These calculated values have been blurred a little, so none is exact.

Property: metastable transition level ε(+1/+2) measured from the VBM; system: the In-C pair (In<sub>Hf</sub>–C<sub>O</sub>) in monoclinic hafnium oxide (remark: the host may rearrange around C_O–In_Hf(+2)); approximate DFT (r2SCAN) value: about 2.98 eV.
For Hf vacancy in monoclinic HfO2 (P21/c) (remark: v_Hf(-4) may not be converged), the metastable transition level ε(-4/-3) measured from the VBM expected from approximate DFT (r2SCAN) is about 0.88 eV.
The approximate DFT (r2SCAN) result for the metastable transition level ε(0/+1) measured from the VBM of an O dopant on a N site in beta-silicon nitride (P6<sub>3</sub>/m) is about 4.0 eV.
Property: metastable transition level ε(0/+1) measured from the VBM; system: a Ga-site vacancy in monoclinic gallium oxide (remark: v_Ga(+1) can rearrange into a lower defect; the host may rearrange around v_Ga(+1); v_Ga can rearrange into a lower defect); approximate hybrid DFT (HSE06) value: 1.80 eV.
The metastable transition level ε(-4/-3) measured from the VBM for the H-vacancy pair (H<sub>i</sub>–V<sub>La</sub>) in hexagonal lanthanum oxide (P-3m1), according to approximate DFT (r2SCAN), is 2.73 eV.
For the O-Ta pair (O<sub>i</sub>–Ta<sub>Hf</sub>) in HZO (Pc, alloy in an ordered configuration), we find the approximate hybrid DFT (HSE06) metastable transition level ε(+1/+2) measured from the VBM to be 0.22 eV.
[approximate hybrid DFT (HSE06)] The metastable transition level ε(0/+1) measured from the VBM for F on O's site next to Sn on Ga's site in β-Ga2O3 (C2/m) is about 4.17 eV.
Approximate PBE0 predicts the metastable transition level ε(+1/+2) measured from the VBM for the F-C pair (F<sub>O</sub>–C<sub>O</sub>) in HZO (Pc, alloy in an ordered configuration) to be about 3.3 eV.
For the metastable transition level ε(+1/+2) measured from the VBM of the Y-C pair (Y<sub>Zr</sub>–C<sub>O</sub>) in monoclinic zirconia (P2<sub>1</sub>/c), approximate DFT (r2SCAN) yields about 2.6 eV.
If you need the metastable transition level ε(-1/0) measured from the VBM for Al on Ge's site next to Al on Ge's site in α-quartz GeO2 (P3121) (remark: the host may rearrange around Al_Ge–Al_Ge(0)), approximate PBE0 gives about 1.5 eV.
Going by approximate hybrid DFT (HSE06), the metastable transition level ε(-2/-1) measured from the VBM for the O-Cd pair (O<sub>P</sub>–Cd<sub>Ga</sub>) in zincblende gallium phosphide (F-43m) should be about 2.15 eV.
